Estimated by a model fitted to DFT

Calculations on PtSi(100)/β-W(100) with ML-predicted r2SCAN+rVV10 yield an ideal work of separation (W_sep) of 4.65 J/m^2.